# Output of a DFT surrogate for materials that may not exist

monoclinic Bi₁₆Al₃₁MoP₁₆ in C2
functional: ML-r²SCAN+rVV10
effective hole mass: 1.60 m₀

melt-quenched amorphous Al₀.₅₁Zr₀.₄₉O₁.₂₀₅N₀.₃₆
functional: ML-r²SCAN with HSE06's shift
remark: a learned potential made the glass; this method failed a lab check
predicted optical band gap (Tauc): 3.92 eV